# Neural-network predictions for possibly hypothetical materials (not simulated directly)

ML-r2SCAN+rVV10 predicts that Rb3FeCoBr7 [R-3] has a predicted band-gap energy of 0.89 eV. ML-DFT (PBEsol) predicts that Hf2Zr2Hg2C3 [P4332] has a predicted band-gap energy of 0.00 eV. ML-DFT (r2SCAN) gives the titanium manganese aluminum boride Ti5Mn3Al2B8 [P63/m, No. 176] a predicted band-gap energy of 0.00 eV. ML-DFT (r2SCAN) predicts that Ca2Zn3Ga4Au intermetallic [P-4m2, No. 115] has a predicted band-gap energy of 0.00 eV. ML-r2SCAN+rVV10 predicts that Y2SiO4S [Pbcm] has a predicted band-gap energy of 3.22 eV. ML-DFT (r2SCAN) predicts that the calcium gadolinium oxide CaGd4O7 [P-1, No. 2] has a predicted band-gap energy of 4.00 eV. ML-r2SCAN+rVV10 gives K15ZrNp2Bi6S12 [P21, No. 4] a predicted band-gap energy of 0.48 eV. ML-DFT (r2SCAN) gives VPd5Pt2 intermetallic [C2/m, No. 12] a predicted band-gap energy of 0.00 eV.